Q: What does ML-r2SCAN meta-GGA give for amorphous Co–Ga–B (51 at.% Co, 8 at.% Ga and 41 at.% B) (remark: a learned potential made the glass)?
A: The formation energy is -0.05 eV/atom.

Q: What does ML-r2SCAN+rVV10 give for Bi(0001)/rock salt-type MgO(001) (remark: this method failed a lab check)?
A: The interface separation energy is 0.31 J/m².